Estimated by a model fitted to DFT

HfO2 [Pca21], Sc on Hf's site next to W on Hf's site
functional: estimated HSE06
binding energy (positive if they attract) (Sc_Hf(-1) + W_Hf(-1) → Sc_Hf–W_Hf(-2)): -0.08 eV